Estimates for ideal, clean interfaces

Q: What does estimated r2SCAN+rVV10 give for CsCl-type SmRh(111) on top of trigonal Tm$_{2}$O$_{2}$S(0001) (remark: this method failed a lab check: work of separation)?
A: The work of separation is 2 J/m².

Q: What does estimated r2SCAN+rVV10 give for trigonal TiSe$_{2}$(0001) on top of rhombohedral NaYS$_{2}$(0001) (remark: this method failed a lab check: work of separation)?
A: The work of separation is 0.3 J/m².

Q: What does estimated r2SCAN+rVV10 give for L12 VIr$_{3}$(111) on top of rhombohedral Bi(0001)?
A: The work of separation is 1.6 J/m².

Q: What does estimated r2SCAN+rVV10 give for hexagonal LiO(0001) on top of wolframite InNbO$_{4}$(010)?
A: The work of separation is 0.9 J/m².

Task: estimate the estimated r2SCAN+rVV10 result for Fd-3m YNi2(111) on Pmmn CuTe(001).
Answer: work of separation 2 J/m²

Task: estimate the estimated r2SCAN+rVV10 result for Pm-3m MgPd(110) on Fm-3m LaH2(110).
Answer: work of separation 1.4 J/m²

Q: What does estimated r2SCAN+rVV10 give for hexagonal Ru(0001) on top of Chevrel-phase Mo$_{3}$Te$_{4}$(11$\bar{2}$0)?
A: The work of separation is 2.4 J/m².

Q: What does estimated r2SCAN+rVV10 give for monoclinic Hf$_{2}$Te(001) on top of tetragonal Cs$_{2}$HgO$_{2}$(110) (remark: this method failed a lab check: work of separation)?
A: The work of separation is 1 J/m².

Q: What does estimated r2SCAN+rVV10 give for cubic Ni$_{3}$Ge(111) on top of orthorhombic IrGe(001)?
A: The work of separation is 3 J/m².

Task: estimate the estimated r2SCAN+rVV10 result for hexagonal TaSi$_{2}$(0001) on top of cubic Na$_{2}$Se(111) (remark: this method failed a lab check: work of separation).
Answer: work of separation 1 J/m²

Task: estimate the estimated r2SCAN+rVV10 result for 1T-PdTe$_{2}$(0001) on top of cubic RuAl(110).
Answer: work of separation 2.1 J/m²

Q: What does estimated r2SCAN+rVV10 give for C2/m Pt3Si(110) on Pm-3m PrHg(111)?
A: The work of separation is 3.7 J/m².

Task: estimate the estimated r2SCAN+rVV10 result for hexagonal NiSb(10$\bar{1}$1) on top of tetragonal Cr$_{5}$B$_{3}$(001).
Answer: work of separation 3.8 J/m²

Task: estimate the estimated r2SCAN+rVV10 result for P63/mmc Co(0001) on Im-3m V(111).
Answer: work of separation 4.7 J/m²

Q: What does estimated r2SCAN+rVV10 give for cubic PtSn$_{2}$(110) on top of cubic TmMg(110)?
A: The work of separation is 2.5 J/m².

Q: What does estimated r2SCAN+rVV10 give for anti-ThCr2Si2-type Gd$_{2}$BiO$_{2}$(001) on top of cubic SrSe(100) (remark: this method failed a lab check: work of separation)?
A: The work of separation is 0.9 J/m².